Task: estimate the ML-r²SCAN with HSE06's shift result for amorphous Ga2O3–In2O3–MgO (47.9 mol% Ga2O3, 20.2 mol% In2O3, 31.9 mol% MgO) (remark: a learned potential made the glass; this method failed a lab check).
Answer: refractive index (633 nm) 1.91

Task: estimate the ML-r²SCAN with HSE06's shift result for amorphous W60N27H13 at 1.881 g/cm³ (remark: a learned potential made the glass; this method failed a lab check).
Answer: refractive index (633 nm) 2.52

Task: estimate the ML-r²SCAN with HSE06's shift result for amorphous HfO2–ZnO–Ga2O3–WO3 (36 mol% HfO2, 33.7 mol% ZnO, 16.3 mol% Ga2O3, 14 mol% WO3) (remark: a learned potential made the glass; this method failed a lab check).
Answer: refractive index (633 nm) 1.99

Q: What does ML-r²SCAN with HSE06's shift give for amorphous Al0.56Zr0.37La0.07O1.2N0.32 (remark: a learned potential made the glass; this method failed a lab check)?
A: The refractive index (633 nm) is 2.06.

Q: What does ML-r²SCAN with HSE06's shift give for amorphous Ge74Bi15Zr11 oxide (remark: a learned potential made the glass; this method failed a lab check)?
A: The refractive index (633 nm) is 1.82.

Task: estimate the ML-r²SCAN with HSE06's shift result for amorphous Si0.76B0.24O0.79N0.73 (remark: a learned potential made the glass; this method failed a lab check).
Answer: refractive index (633 nm) 1.72

Q: What does ML-r²SCAN with HSE06's shift give for amorphous Al69Ca19B12 oxide (remark: a learned potential made the glass; this method failed a lab check)?
A: The refractive index (633 nm) is 1.65.

Task: estimate the ML-r²SCAN with HSE06's shift result for amorphous Zr39Y35Mg26 oxide (remark: a learned potential made the glass; this method failed a lab check).
Answer: refractive index (633 nm) 2.02

Q: What does ML-r²SCAN with HSE06's shift give for amorphous Ta2O5–Al2O3 (67 mol% Ta2O5, 33 mol% Al2O3) (remark: a learned potential made the glass; this method failed a lab check)?
A: The refractive index (633 nm) is 1.96.

Task: estimate the ML-r²SCAN with HSE06's shift result for amorphous Al2O3–HfO2–ZnO–PbO (17.6 mol% Al2O3, 32.9 mol% HfO2, 31.8 mol% ZnO, 17.6 mol% PbO) (remark: a learned potential made the glass; this method failed a lab check).
Answer: refractive index (633 nm) 2.00

Task: estimate the ML-r²SCAN with HSE06's shift result for amorphous Si44P31Fe25 oxide (remark: a learned potential made the glass; this method failed a lab check).
Answer: refractive index (633 nm) 1.60

Q: What does ML-r²SCAN with HSE06's shift give for amorphous In2O3–SrO–Ga2O3–ZnO (50 mol% In2O3, 24.2 mol% SrO, 11.3 mol% Ga2O3, 14.5 mol% ZnO) (remark: a learned potential made the glass; this method failed a lab check)?
A: The refractive index (633 nm) is 2.05.

Task: estimate the ML-r²SCAN with HSE06's shift result for amorphous ZrO2–TiO2 (96 mol% ZrO2, 4 mol% TiO2) (remark: a learned potential made the glass; this method failed a lab check).
Answer: refractive index (633 nm) 2.21

Q: What does ML-r²SCAN with HSE06's shift give for amorphous Ti51N12H37 (at.%, mass density 1.966 g cm⁻³) (remark: a learned potential made the glass; this method failed a lab check)?
A: The refractive index (633 nm) is 2.43.

Q: What does ML-r²SCAN with HSE06's shift give for amorphous Si0.96Mg0.04O0.98N0.65 (remark: a learned potential made the glass; this method failed a lab check)?
A: The refractive index (633 nm) is 1.71.

Task: estimate the ML-r²SCAN with HSE06's shift result for amorphous ZrO2-HfO2 (molar ratio 64:36) (remark: a learned potential made the glass; this method failed a lab check).
Answer: refractive index (633 nm) 2.17

Q: What does ML-r²SCAN with HSE06's shift give for amorphous Hf0.71P0.15Zr0.11Sn0.03O1.51N0.38 (remark: a learned potential made the glass; this method failed a lab check)?
A: The refractive index (633 nm) is 2.16.

Task: estimate the ML-r²SCAN with HSE06's shift result for amorphous Al2O3–SrO (72.4 mol% Al2O3, 27.6 mol% SrO) (remark: a learned potential made the glass; this method failed a lab check).
Answer: refractive index (633 nm) 1.67

Task: estimate the ML-r²SCAN with HSE06's shift result for amorphous SiO2–TiO2 (51 mol% SiO2, 49 mol% TiO2) (remark: a learned potential made the glass; this method failed a lab check).
Answer: refractive index (633 nm) 1.83

Q: What does ML-r²SCAN with HSE06's shift give for amorphous SiO2–In2O3–WO3 (51.5 mol% SiO2, 22.7 mol% In2O3, 25.8 mol% WO3) (remark: a learned potential made the glass; this method failed a lab check)?
A: The refractive index (633 nm) is 1.78.

Q: What does ML-r²SCAN with HSE06's shift give for amorphous HfO2–GeO2–Ta2O5 (75.9 mol% HfO2, 17.1 mol% GeO2, 7 mol% Ta2O5) (remark: a learned potential made the glass; this method failed a lab check)?
A: The refractive index (633 nm) is 2.05.

Task: estimate the ML-r²SCAN with HSE06's shift result for amorphous MgO–Al2O3–HfO2 (44 mol% MgO, 19 mol% Al2O3, 36.9 mol% HfO2) (remark: a learned potential made the glass; this method failed a lab check).
Answer: refractive index (633 nm) 1.83

Q: What does ML-r²SCAN with HSE06's shift give for amorphous Hf55P23Sr22 oxide (remark: a learned potential made the glass; this method failed a lab check)?
A: The refractive index (633 nm) is 1.84.

Task: estimate the ML-r²SCAN with HSE06's shift result for amorphous Ta2O5–TeO2 (37 mol% Ta2O5, 63 mol% TeO2) (remark: a learned potential made the glass; this method failed a lab check).
Answer: refractive index (633 nm) 2.14

Task: estimate the ML-r²SCAN with HSE06's shift result for amorphous Mg0.81Sc0.19O0.88N0.14 (remark: a learned potential made the glass; this method failed a lab check).
Answer: refractive index (633 nm) 1.88

Q: What does ML-r²SCAN with HSE06's shift give for amorphous Ta2O5–GeO2–Na2O (26.7 mol% Ta2O5, 51.9 mol% GeO2, 21.5 mol% Na2O) (remark: a learned potential made the glass; this method failed a lab check)?
A: The refractive index (633 nm) is 1.82.

Task: estimate the ML-r²SCAN with HSE06's shift result for amorphous Ni13Si76O11 (at.%, mass density 2.374 g cm⁻³) (remark: a learned potential made the glass; this method failed a lab check).
Answer: refractive index (633 nm) 3.7

Task: estimate the ML-r²SCAN with HSE06's shift result for amorphous SiO2–Li2O–Al2O3 (54 mol% SiO2, 27.7 mol% Li2O, 18.2 mol% Al2O3) (remark: a learned potential made the glass; this method failed a lab check).
Answer: refractive index (633 nm) 1.55

Q: What does ML-r²SCAN with HSE06's shift give for amorphous Mg30In28W22Sn20 oxide (remark: a learned potential made the glass; this method failed a lab check)?
A: The refractive index (633 nm) is 1.98.

Task: estimate the ML-r²SCAN with HSE06's shift result for amorphous Al2O3–HfO2–TiO2 (81.8 mol% Al2O3, 14.5 mol% HfO2, 3.6 mol% TiO2) (remark: a learned potential made the glass; this method failed a lab check).
Answer: refractive index (633 nm) 1.73

Q: What does ML-r²SCAN with HSE06's shift give for amorphous Fe61H39 (at.%, mass density 2.263 g cm⁻³) (remark: a learned potential made the glass; this method failed a lab check)?
A: The refractive index (633 nm) is 2.38.

Q: What does ML-r²SCAN with HSE06's shift give for amorphous TiO2–Ta2O5–La2O3 (71 mol% TiO2, 16.1 mol% Ta2O5, 12.9 mol% La2O3) (remark: a learned potential made the glass; this method failed a lab check)?
A: The refractive index (633 nm) is 2.24.